Compound, Space group, Functional, States at the Fermi level [per eV per atom]
monoclinic HoMg2Zn4Ga2, "C2, #5", ML-r2SCAN, 0.246
cubic Sc2NbCo, "Fm-3m, #225", ML-r2SCAN, 0.93
orthorhombic Hf2Ir3Ga9, "Cmcm, #63", ML-r2SCAN, 0.114
Sc8SbPo4Se3, R-3m, ML-r2SCAN, 0.580
Ti3Ta2Nb7, Immm, ML-r2SCAN, 1.48
cubic GaGe2PdAu4, "F-43m, #216", ML-r2SCAN, 0.355
orthorhombic LaMg3BiPd6, "Imm2, #44", ML-r2SCAN, 0.364
orthorhombic Ti12Mn2ZnAs, "Pmmn, #59", ML-r2SCAN, 0.77
hexagonal SbMg2, "P63/mmc, #194", ML-r2SCAN, 0.268
La2Pt5Ga3, Ibam, ML-r2SCAN, 0.522
orthorhombic Hf5Ga2Zn2, "Cmce, #64", ML-r2SCAN, 0.75
orthorhombic Sr3CoGe3, "Cmcm, #63", ML-r2SCAN, 0.342
ScBe13, Fm-3c, ML-r2SCAN, 0.190
Ca5Sn2, Ibam, ML-r2SCAN, 0.251
orthorhombic CrCu2Ni13Sb2P2, "Pmc21, #26", ML-r2SCAN, 0.536
tetragonal Sc5Co2Ga, "I4/mcm, #140", ML-r2SCAN, 0.79
hexagonal ordered Ba0.5Sr3.5MnFe5, "P-6m2, #187", ML-r2SCAN, 0.678
orthorhombic HfZr5Y7, "Imm2, #44", ML-r2SCAN, 0.98
InPt8Rh3Au8, I4/m, ML-r2SCAN, 0.85
trigonal Ca2Sn8Ru3Rh3, "P31m, #157", ML-r2SCAN, 0.408
triclinic SrU5Co2, "P-1, #2", ML-r2SCAN, 1.13
monoclinic CuTa2Te4, "P21/m, #11", ML-r²SCAN+rVV10, 0.378
monoclinic Ta3V3Ga8Ni4Pd2, "C2/m, #12", ML-r2SCAN, 0.445
MnS2, Cmce, ML-r²SCAN+rVV10, 0.079